Estimates for ideal, clean interfaces

compound; functional; remark; interface separation energy [J m-2]
Fe(110) in contact with ZrO2(110) (polar orthorhombic hafnia structure); ML-predicted r²SCAN+rVV10; this method failed a lab check: a work of adhesion's change between two substrates; 2.1